Machine-learning estimates, not calculations

## monoclinic ZrO2, S on O's site next to interstitial Mn
estimated HSE06 results
binding energy for S_O(+4) + Mn_i(+3) → S_O–Mn_i(+7): -1.59 eV

## monoclinic Ga2O3, nearest-neighbour configuration of As at a site normally held by O and La substituting for Ga
ML-predicted HSE06 results
remark: shallow levels aren't counted
+1/0 level relative to the VBM: 2.57 eV